| crystal | method | remark | result |
|---|---|---|---|
| Pm-3n Nb3Sn(111) on F-43m AlP(110) | ML-r2SCAN+rVV10 | this method failed a lab check | work of separation 2.71 J/m² |
| Fm-3m LaN(100) with an Im-3m K(111) overlayer | ML-r2SCAN+rVV10 with HSE06 band edges | this method failed a lab check | electron barrier -0.52 eV |